Estimated by a model fitted to DFT

Task: estimate the ML-estimated r2SCAN+rVV10 result for a cubic Ir (100)/L12 ThRh₃ (100) stack.
Answer: work of separation W_sep 5.34 J/m²

Q: What does ML-estimated r2SCAN+rVV10 give for a tetragonal Ta₂Se (001)/C15 MgCu₂ (111) stack?
A: The work of separation W_sep is 0.98 J/m².

Task: estimate the ML-estimated r2SCAN+rVV10 result for a tetragonal Hf₅Te₄ (110)/cubic CoSi₂ (111) stack.
Answer: work of separation W_sep 1.47 J/m²

Task: estimate the ML-estimated r2SCAN+rVV10 result for a tetragonal BiOBr (001)/monoclinic Al₂O₃ (100) stack.
Answer: work of separation W_sep 0.27 J/m²

Task: estimate the ML-estimated r2SCAN+rVV10 result for V (110) on a β-NaFeO2-type LiGaO₂ (100) substrate (remark: this method failed a lab check: a work of adhesion's change between two substrates).
Answer: work of separation W_sep 2.8 J/m²

Q: What does ML-estimated r2SCAN+rVV10 give for a tetragonal CuAu (110)/orthorhombic SrCaSn (100) stack (remark: this method failed a lab check: work of separation)?
A: The work of separation W_sep is 1.47 J/m².

Q: What does ML-estimated r2SCAN+rVV10 give for Pnma LaRhO3(100) on Pm-3m CsPbCl3(110)?
A: The work of separation W_sep is 1.09 J/m².

Task: estimate the ML-estimated r2SCAN+rVV10 result for a monoclinic Hf₂Te (100)/cubic ScB₁₂ (110) stack.
Answer: work of separation W_sep 2.86 J/m²

Task: estimate the ML-estimated r2SCAN+rVV10 result for Pm-3m TiRu(110) on P21/m Ta2Se3(10-1).
Answer: work of separation W_sep 1.92 J/m²

Q: What does ML-estimated r2SCAN+rVV10 give for a cubic CoSi₂ (110)/cubic PrN (100) stack (remark: this method failed a lab check: work of separation)?
A: The work of separation W_sep is 1.72 J/m².

Task: estimate the ML-estimated r2SCAN+rVV10 result for a marcasite-type CuSe₂ (010)/rhombohedral SnSb₂Te₄ (0001) stack (remark: this method failed a lab check: work of separation).
Answer: work of separation W_sep 0.31 J/m²

Q: What does ML-estimated r2SCAN+rVV10 give for an orthorhombic Ca₂Sn (001)/tetragonal Ca₂ZnN₂ (001) stack?
A: The work of separation W_sep is 0.88 J/m².

Task: estimate the ML-estimated r2SCAN+rVV10 result for Pm-3m MgAu(100) on Fd-3m Si(111) (remark: this method failed a lab check: work of separation).
Answer: work of separation W_sep 2.42 J/m²

Q: What does ML-estimated r2SCAN+rVV10 give for a tetragonal Ta₅Ge₃ (110)/tetragonal Li₂CN₂ (101) stack (remark: this method failed a lab check: work of separation)?
A: The work of separation W_sep is 1.59 J/m².

Q: What does ML-estimated r2SCAN+rVV10 give for a tetragonal MgF₂ (101)/orthorhombic YFeO₃ (110) stack?
A: The work of separation W_sep is 1.58 J/m².

Q: What does ML-estimated r2SCAN+rVV10 give for P6/mmm ScB2(10-11) on Pnnm RuSb2(110) (remark: this method failed a lab check: work of separation)?
A: The work of separation W_sep is 2.23 J/m².

Q: What does ML-estimated r2SCAN+rVV10 give for a rutile IrO₂ (110)/CsCl-type TmTl (110) stack?
A: The work of separation W_sep is 4.02 J/m².

Task: estimate the ML-estimated r2SCAN+rVV10 result for a tetragonal TiGa₃ (112)/hexagonal BN (0001) stack (remark: this method failed a lab check: work of separation).
Answer: work of separation W_sep 0.29 J/m²

Q: What does ML-estimated r2SCAN+rVV10 give for a bcc Mo (110)/wurtzite CuI (101̄0) stack (remark: this method failed a lab check: work of separation)?
A: The work of separation W_sep is 2.1 J/m².

Task: estimate the ML-estimated r2SCAN+rVV10 result for a rhombohedral LiCoO₂ (101̄4)/orthorhombic InVO₄ (011) stack.
Answer: work of separation W_sep 1.14 J/m²

Task: estimate the ML-estimated r2SCAN+rVV10 result for a cubic YZn (100)/tetragonal MgF₂ (101) stack (remark: this method failed a lab check: work of separation).
Answer: work of separation W_sep 1.08 J/m²

Task: estimate the ML-estimated r2SCAN+rVV10 result for a CrB-type TaB (010)/cubic BeS (110) stack (remark: this method failed a lab check: work of separation).
Answer: work of separation W_sep 2.03 J/m²

Task: estimate the ML-estimated r2SCAN+rVV10 result for an orthorhombic SrZnO₂ (101)/tetragonal MgSiAs₂ (110) stack.
Answer: work of separation W_sep 1.03 J/m²

Task: estimate the ML-estimated r2SCAN+rVV10 result for Au (001) on a TiSi₂ (111) (C54 type) substrate (remark: this method has passed no lab check, and failed one on pairs that react).
Answer: work of separation W_sep 2.29 J/m²